# Machine-learning estimates for possibly hypothetical materials

crystal  symmetry  method  result
P-4m2 InGaP2(001) [zincblende (100)] on C2/m As2Te3(001)  -  ML-r2SCAN+rVV10 with HSE06 band edges  valence offset (film less substrate) -0.10 eV
Zn$_{23}$Cr$_{3}$Ga$_{2}$Au  C2, no. 5  ML-r2SCAN  plasma frequency 3.14 eV
NaCl(110) covered by Os(0001)  -  ML-r2SCAN+rVV10 with HSE06 band edges  electron barrier 2.84 eV
AgSr$_{4}$Se$_{8}$  C2/m, no. 12  ML-r2SCAN  predicted band gap 0.00 eV